Within ML-r2SCAN, Fe5Ni6Al in Immm is found to have an unscreened plasma frequency of 5.66 eV.

ordered LaSi1.5Ge4.5Ni9 in I4/m, #87 was studied in ML-r2SCAN, where its unscreened plasma frequency equals 2.31 eV.